# A fitted model's guesses (not calculations)

At the ML-r2SCAN+rVV10 level, amorphous Ta63Zn19Sc18 oxide (remark: a learned potential made the glass) shows a density of 7.1 g/cm3.

According to ML-r2SCAN meta-GGA, trigonal YHf3N2S2 (space group P3m1, trigonal) has a G-modulus of 112 GPa.

According to ML-r2SCAN+rVV10 with HSE06 band edges, an InP(110) (F-43m)/Mg3Sb2(0001) (P-3m1) stack has a valence band step from the substrate to the film of -0.8 eV.

According to ML-r2SCAN meta-GGA, the (0001) surface of rhombohedral LiCuAl2 (space group R-3m, rhombohedral) has an electron work function of 3.0 eV.